## Nd2GaSe in Cmcm
ML-r2SCAN+rVV10 results
sunlight absorbed by an opaque piece: 53.7 %

## Mg2Ni2Sn in Immm
ML-r²SCAN results
sunlight absorbed by an opaque piece: 39.7 %

## Sr<sub>3</sub>Hf<sub>9</sub>Ge<sub>4</sub>Pd<sub>19</sub> in P-6
ML-r²SCAN results
sunlight absorbed by an opaque piece: 46.4 %

## TiAgZn<sub>4</sub> in P4/mmm
ML-r²SCAN results
sunlight absorbed by an opaque piece: 38.3 %

## Ni<sub>5</sub>Au<sub>4</sub>In in P4/mmm
ML-r²SCAN results
sunlight absorbed by an opaque piece: 35.0 %

## PuPdSi<sub>3</sub> in I4mm
ML-r²SCAN results
sunlight absorbed by an opaque piece: 42.4 %

## Ti<sub>4</sub>ZnC<sub>2</sub>Se in P-4m2
ML-r²SCAN results
sunlight absorbed by an opaque piece: 48.0 %

## BaZnGe<sub>2</sub> in P4/mmm
ML-r²SCAN results
sunlight absorbed by an opaque piece: 37.4 %

## Sr2NiPtSn4 in Amm2
ML-r²SCAN results
sunlight absorbed by an opaque piece: 47.0 %

## Th2AsN in R3m
ML-r²SCAN results
sunlight absorbed by an opaque piece: 60.4 %

## TiCu4Mg in F-43m
ML-r²SCAN results
sunlight absorbed by an opaque piece: 33.7 %

## Sc2Pt4Ga3In in P-4m2
ML-r²SCAN results
sunlight absorbed by an opaque piece: 41.2 %

## Cr<sub>6</sub>NiTe<sub>2</sub> in Cm
ML-r²SCAN results
sunlight absorbed by an opaque piece: 51.5 %

## CaMgC2Si2 in P4mm
ML-r²SCAN results
sunlight absorbed by an opaque piece: 59.8 %

## La<sub>6</sub>YSe<sub>8</sub> in Fm-3m
ML-r2SCAN+rVV10 results
sunlight absorbed by an opaque piece: 58.8 %

## Au<sub>3</sub>Pt<sub>4</sub>Zr in Pmm2
ML-r²SCAN results
sunlight absorbed by an opaque piece: 38.4 %